Estimates from a network trained on simulations for possibly hypothetical materials (not calculations):

HfS3 [P21/m], F on S's site
functional: ML-r2SCAN+rVV10 with HSE06 band edges
remark: further charges may be stable
transition level above valence band (0/-1): 1.75 eV

Si$_{0.28125}$Ge$_{0.71875}$/Si$_{0.8125}$Ge$_{0.1875}$, pseudomorphic on Ge(110)
functional: ML-HSE06 + spin-orbit coupling
remark: this method failed a lab check
electron barrier from the first layer into the second: -0.32 eV

calciotantite (CaTa$_4$O$_{11}$), Na$_{i}$ center
functional: an ML model of the study of a defect (r2SCAN, against HSE06's band edges, with one trapped carrier's self-interaction removed)
remark: further charges may be stable
defect's formation energy in mid-gap, under the growth that favours it: -0.67 eV

Zn16Si16N31H [P1], neutral N vacancy, N-rich
functional: ML-DFT-r2SCAN
formation energy: 3.80 eV

amorphous Mg46Sb19Al19Ti16 oxide
functional: an ML model of a learned potential
density: 3.74 g/cm³

Sm$_3$RuO$_7$(010) slab [Amm2]
functional: ML-r2SCAN+rVV10
remark: 4f levels left out
ionization energy: 4.83 eV

orthorhombic CdP$_2$(010) grown on rhombohedral RhF$_3$(01$\bar{1}$2)
functional: ML-r2SCAN+rVV10
remark: this method failed a lab check
work of separation: 1.64 J/m²

Hf$_3$TaB$_8$ [P6/mmm]
functional: ML-r2SCAN, quasi-harmonic to first order
mean linear thermal expansion at 300 K by r2SCAN: 5.6 10⁻⁶/K